Machine-learning estimates, not calculations

Calculations on PaIr₃ (100) on top of TaMoN (001) with ML-r2SCAN+rVV10 yield a W_sep of 2.8 J m-2. With ML-r2SCAN+rVV10, we obtain for TiH₂ (112) on top of AlSb (110) (remark: this method failed a lab check: work of separation) a W_sep of 1.3 J m-2. Calculations on ScTe (101̄0) on top of Sc₅Ge₃ (0001) with ML-r2SCAN+rVV10 yield a W_sep of 1.1 J m-2. With ML-r2SCAN+rVV10, we obtain for R32 Ni3S2(01-12) on Fm-3m Rb2Se(111) (remark: this method failed a lab check: work of separation) a W_sep of 0.8 J m-2.